Mo6La3Br11F22 (#72)
functional: ML-r²SCAN+U
remark: without LO-TO splitting
highest zone-center phonon frequency: 606 cm⁻¹

Pd3Mg2La3 (#193)
functional: ML-r2SCAN meta-GGA
shear modulus: 18.9 GPa

Co3Y2Si5 (010) (#15)
functional: ML-r2SCAN meta-GGA
work function: 3.94 eV

Ni(111) on Si-ended La2SiO5(010) (X1 oxyorthosilicate structure)
functional: ML-r²SCAN+rVV10
remark: this method failed a lab check
work of separation: 1.09 J/m²

ZnCr2 (Fd-3m)
functional: ML-PBEsol + spin-orbit coupling
resistivity at 300 K: 51 μΩ cm

GaMg2Si (001) (#11)
functional: ML-GGA-PBEsol
work function: 3.65 eV

Ba2Na3Ca2Sb2PPt (#2)
functional: ML-r²SCAN+rVV10
hole mass: 1.09 m_e

germanium(110) with a ScGa overlayer
functional: ML-r²SCAN with HSE06 band edges
remark: this method failed a lab check
electron barrier: 0.45 eV